Output of a DFT surrogate:

When monolayer GaTe on NiSi2(110) is calculated with ML-r2SCAN+rVV10, the unrelaxed W_sep is 0.3 J/m². When the (001) surface plane of PdPt3V2 [No. 25] is calculated with ML-DFT-r2SCAN, the WF is 5.0 eV.